README: all listed values are machine-learned estimates of what the stated method would give and should not be cited as calculations or measurements. Some random noise has been added.

For a system consisting of a substitutional C atom where amorphous Al2Ti2O7 meets Si(001) (remark: an idealized interface; a learned potential made the glass), the ML-r2SCAN segregation energy (best interface site versus semiconductor bulk, negative values favour pile-up) is -1.43 eV.
Note on substitutional Te on the Si site at the Si(111) face beneath a layer of Zn (remark: an idealized interface): segregation energy per atom (most stable interface position minus a position inside the semiconductor) with ML-r2SCAN is -2.4 eV.
Within ML-r2SCAN, the best-site segregation energy for Be on the Si sublattice at an interface site in the PtTe2 (relaxed from COD 1537197)/Si(110) stack (remark: an idealized interface) comes to about -1.6 eV.
The ML-r2SCAN result for the segregation energy (negative when the best interface site is more stable than a site inside the semiconductor) of one Co atom in an interstitial position at the buried interface of ZrC (rock salt)-covered Si(110) (remark: an idealized interface) is -1.9 eV.
In ML-r2SCAN, the interfacial dopant segregation energy associated with S at an interstitial site at the buried interface of CoSi-covered Ge(001) (remark: an idealized interface) is -2.44 eV.
Modelling N on a host lattice site where amorphous Sc0.8Y0.2O1.5 meets Si(001) (remark: an idealized interface; a learned potential made the glass) with ML-r2SCAN, one finds that the interface segregation energy is about -1.3 eV.
If ML-r2SCAN is used for Zn on a host lattice site at the interface between Pd2Si (Fe2P type) and Ge(111) (remark: an idealized interface), the resulting best-site segregation energy (interface minus semiconductor interior) is -0.7 eV.
What does ML-r2SCAN give for the interface segregation energy (lowest-energy interface site minus semiconductor bulk site) of one H atom in an interstitial position sitting between the Nb3Ge film and the Si(001) surface (remark: an idealized interface)? -1.4 eV.
ML-r2SCAN bulk-to-interface segregation energy for the HfZn2 (relaxed from COD 7221109)/Si(110) interface with Be on the Si sublattice (remark: an idealized interface): -1.4 eV.
Entry for Sn occupying one Ge site at the interface of Rh2Ge (Co2Si type) on Ge(111) (remark: an idealized interface): ML-r2SCAN minimum segregation energy (interface minus semiconductor interior, at the most favourable site) = -0.3 eV.
We report the ML-r2SCAN interfacial segregation energy (energy at the preferred interface site, taking the semiconductor interior as zero) for the Pd/SiGe(110) heterointerface hosting one N atom in place of a host Si atom (remark: an idealized interface) as about -1.4 eV.
In ML-r2SCAN, the segregation energy (minimum dopant energy over interface sites minus its energy within the semiconductor) associated with Mo at an interstitial site at the boundary between Ge(001) and a film of VIr3 (relaxed from COD 1538096) (remark: an idealized interface) is -2.5 eV.
